Estimates from a network trained on simulations for real and hypothetical materials:

compound, theory, remark, Young's modulus (Y) [GPa]
Mo41Co38Ni21 metallic glass, ML-DFT (r2SCAN), a learned potential made the glass; the modulus is about 15% above a fully relaxed glass's, 166
a-(Ga2O3)0.399(SnO2)0.35(ZnO)0.252, ML-r2SCAN+rVV10, a learned potential made the glass, 119
a-(P2O5)0.61(HfO2)0.305(Ta2O5)0.085, ML-r2SCAN+rVV10, a learned potential made the glass, 64
amorphous Ti47Bi32Zr21 oxide, ML-r2SCAN+rVV10, a learned potential made the glass, 94
a-(SiO2)0.698(Al2O3)0.099(ZrO2)0.14(Na2O)0.064, ML-r2SCAN+rVV10, a learned potential made the glass, 70
a-(Ta2O5)0.468(Al2O3)0.333(ZrO2)0.198, ML-r2SCAN+rVV10, a learned potential made the glass, 109
amorphous Hf63Si26Zr11 oxynitride with 47% N, ML-r2SCAN+rVV10, a learned potential made the glass, 155
a-Sc15Ge22Te46S17, ML-r2SCAN+rVV10, a learned potential made the glass, 27.0
"a-B23C54H23 (at.%, 1.558 g/cc)", ML-r2SCAN+rVV10, a learned potential made the glass, 101
a-Ge26Te35Se39, ML-r2SCAN+rVV10, a learned potential made the glass, 17.0
a-Sn19Se81, ML-r2SCAN+rVV10, a learned potential made the glass, 15.5
a-(SnO2)0.628(In2O3)0.163(GeO2)0.209, ML-r2SCAN+rVV10, a learned potential made the glass, 113